Rough figures, taken from calculations and perturbed at random.

With exchange and correlation described by approximate r²SCAN, the ΔG_seg at grain boundaries for the Au host with Rh solute at T = 550 K is -0.07 eV.
Estimated ΔG_seg at grain boundaries for the Pd host with Hf solute at T = 900 K (approximate r²SCAN): about 0.0 eV.
With the approximate r²SCAN functional, the ΔG_seg at grain boundaries for the Ti host with Cl solute at T = 800 K works out to -0.47 eV.
What does approximate r²SCAN give for the ΔG_seg at grain boundaries of the Pt host with S solute at T = 850 K? -1.4 eV.
The short answer is that the approximate r²SCAN ΔG_seg at grain boundaries for the W host with Tl solute at T = 900 K is about -1.53 eV.
[approximate r²SCAN] The ΔG_seg at grain boundaries for the Ag host with Ru solute at T = 450 K is about 0.0 eV.
For reference, the approximate r²SCAN ΔG_seg at grain boundaries for the Pd host with F solute at T = 700 K is about -0.72 eV.
Within approximate r²SCAN, the ΔG_seg at grain boundaries for the Ta host with Ru solute at T = 700 K comes to about -0.28 eV.
Our approximate r²SCAN estimate of the ΔG_seg at grain boundaries for the Au host with Li solute at T = 500 K is -0.2 eV.
For a system consisting of the Mo host with Fe solute at T = 800 K, the approximate r²SCAN ΔG_seg at grain boundaries is -0.73 eV.
System: the Co host with Bi solute at T = 850 K; functional: approximate r²SCAN; ΔG_seg at grain boundaries: about -1.27 eV.
Q: What is the approximate r²SCAN ΔG_seg at grain boundaries for the Al host with As solute at T = 400 K? A: about -0.55 eV.
Estimated ΔG_seg at grain boundaries for the Au host with Cu solute at T = 400 K (approximate r²SCAN): -0.03 eV.
Using approximate r²SCAN, we find that the ΔG_seg at grain boundaries for K in Cu at 500 K is -1.70 eV.
At the approximate r²SCAN level, the ΔG_seg at grain boundaries for Ir in W at 600 K is -1.5 eV.
Density functional theory with approximate r²SCAN puts the ΔG_seg at grain boundaries for the Pt host with Cr solute at T = 900 K at 0.08 eV.
Within approximate r²SCAN, the ΔG_seg at grain boundaries for the Ni host with Pt solute at T = 550 K comes to -0.58 eV.
Note that the approximate r²SCAN ΔG_seg at grain boundaries for the Ta host with W solute at T = 500 K is 0.01 eV.
